These calculated values have been blurred a little, so none is exact.

For reference, the approximate HSE06 E_CBM - E(0/-) for the Sn-vacancy pair (Sn_Ge–V_Si) in zincblende Si0.5Ge0.5 (F-43m, ordered alloy) is 1.19 eV.
Modelling a substitutional Mg impurity (Al or Ga site) at the Al0.5Ga0.5As/GaAs(001) interface (sheet concentration of 1.56×10¹⁴ atoms/cm²) with approximate HSE06, one finds that the interface segregation energy with respect to a bulk-like site in GaAs is 0.0 eV.
Modelling Ar migration by the interstitial mechanism in HfSiO4 (I41/amd, zircon-type, charge 0) with approximate r2SCAN, one finds that the E_mig along [0 0 1] is 0.1 eV.
If approximate r2SCAN is used for B in place of Ge or Si at the interface of Si0.5Ge0.5 on Ge(001) (0.78×10¹⁴ per cm²) (remark: the alloy is an ordered stand-in), the resulting interface segregation energy with respect to a bulk-like site in Si0.5Ge0.5 is -0.12 eV.
As for the Mg-Mg pair (Mg_Si–Mg_Si) in 4H-silicon carbide (P63mc) (remark: Mg_Si–Mg_Si can rearrange into a lower defect), the pairing energy (positive if bound) for (Mg_Si-Mg_Si)^2- from Mg_Si^- + Mg_Si^- with approximate HSE06 comes out at -0.58 eV.
